ML-DFT (r2SCAN) gives the (11-2) surface of S2Ge in C2/m an ionization energy of 6.38 eV.

ML-r2SCAN+rVV10 gives C5H7ClN2NiO4(320) in Pna2_1 an ionization energy of 5.84 eV.

ML-r2SCAN+rVV10 predicts that the (010) surface of RaZn2Sb2 in Pnma has an ionization energy of 3.77 eV.

ML-DFT (r2SCAN) predicts that the (101) surface of Ca(SH)2 in Pnnm has an ionization energy of 5.97 eV.

ML-DFT (r2SCAN) predicts that Cs3Ac2LaSe2S4(001) in I-42m has an ionization energy of 2.72 eV.

ML-DFT (r2SCAN) gives FrCs2Na9Pb3O12(010) in P-1 an ionization energy of 3.70 eV.

ML-DFT (r2SCAN) gives Ba5O2(AsO4)2(100) in P2_1 an ionization energy of 3.63 eV.

ML-r2SCAN+rVV10 predicts that B24C3O2(010) in Cm has an ionization energy of 5.13 eV.

ML-DFT (r2SCAN) gives the (012) surface of CdAuS2 in P-1 an ionization energy of 5.76 eV.

ML-DFT (r2SCAN) predicts that AgCuHgWS4(010) in Pc has an ionization energy of 5.50 eV.

ML-DFT (r2SCAN) predicts that SnBrCl(20-25) in R3 has an ionization energy of 6.51 eV.

ML-DFT (r2SCAN) predicts that InAl3Sb3As(210) in Pmn2_1 has an ionization energy of 5.13 eV.

ML-DFT (r2SCAN) predicts that the (10-3) surface of Cs2Hf3Se2O5 in Pc has an ionization energy of 4.34 eV.

ML-DFT (r2SCAN) gives the (110) surface of Gd2Sn2O7 in Fd-3m an ionization energy of 5.14 eV.

ML-DFT (r2SCAN) predicts that Y7AsO12(11-1) in C2/c has an ionization energy of 5.10 eV.

ML-r2SCAN+rVV10 gives P2MoSe4S2(0001) in R3m an ionization energy of 5.35 eV.

ML-r2SCAN+rVV10 gives the (102) surface of LiCa4BiTe3 (lithium calcium bismuth telluride) in Pnma an ionization energy of 4.09 eV.

ML-DFT (r2SCAN) gives the (20-1) surface of Sc3HfSi4O13N in C2/m an ionization energy of 6.79 eV.

ML-r2SCAN+rVV10 predicts that NaSbBr4(010) in C2/c has an ionization energy of 6.85 eV.

ML-DFT (r2SCAN) gives the (100) surface of Ag2Ru2O7 in C2/m an ionization energy of 6.16 eV.

ML-r2SCAN+rVV10 predicts that the (10-1) surface of C6H14CuN2O6 in P21 has an ionization energy of 5.43 eV.

ML-DFT (r2SCAN) gives the (0001) surface of Na4Sc3AsS8 in R-3m an ionization energy of 3.15 eV.

ML-r2SCAN+rVV10 gives PbSb2Y2O7(01-12) in R32 an ionization energy of 5.24 eV.

ML-DFT (r2SCAN) gives the (001) surface of KMgBiCl6 (potassium magnesium bismuth chloride) in P2_1 an ionization energy of 7.28 eV.

ML-DFT (r2SCAN) gives the (010) surface of GaO(OLi) in Pmn2_1 an ionization energy of 6.14 eV.

ML-DFT (r2SCAN) gives the (010) surface of ScHfO4 (scandium hafnium oxide) in Pc an ionization energy of 6.46 eV.

ML-DFT (r2SCAN) gives the (001) surface of KLiHgO2 (potassium lithium mercury oxide) in P4/nmm an ionization energy of 3.41 eV.

ML-DFT (r2SCAN) gives the (110) surface of CsZnAs (cesium zinc arsenide) in F-43m an ionization energy of 2.67 eV.

ML-DFT (r2SCAN) gives the (110) surface of K2CO3(TeO3) in P213 an ionization energy of 5.68 eV.

ML-DFT (r2SCAN) gives the (0001) surface of Zn8I2O15 in P-31m an ionization energy of 7.43 eV.

ML-DFT (r2SCAN) predicts that the (021) surface of K2Fe2TiO6 in C2221 has an ionization energy of 4.07 eV.

ML-DFT (r2SCAN) gives K3YLu2Mg6Se12(0001) in P-3m1 an ionization energy of 1.75 eV.